Estimates, from a fitted model

Columns: ML-estimated atomic volume [Å³]; ML-estimated elastic modulus [GPa]; ML-estimated highest optical phonon frequency [cm⁻¹]
LiP2Ge 19.62, 75, 470
Si2.3Ge0.7N4 10.80, 322, 1000
LaS3Au 22.9, 61, 380
Rb2Ni2Si8O19 (P2_1/m, monoclinic) 14.41, 77, 1200
Ge5In4Ir2Pr4Rh3 20.0, 126, 250
InAg(MoO4)2 13.01, 76, 910
holmium rubidium zinc sulfide Ho2RbZn3S5 22.9, 70, 340
ScCrN2 9.85, 388, 620
rubidium rhodium chloride RbRhCl4 26.4, 24.0, 360
C8Cl19Pr5 23.3, 28.4, 1000
Ba3MgTa1.9Nb0.1O9 13.61, 217, 810
CsB3P6PbO21 13.38, 73, 1400
C18H15BrCl3NO 11.60, 11.6, 3300
Sr2SiPb3 31.0, 48.6, 260
ZrSnPd0.94Pt0.06 intermetallic 21.0, 156, 210
cesium calcium aluminum arsenide Cs3Ca3AlAs4 (P6_3mc, hexagonal) 33.0, 32.3, 340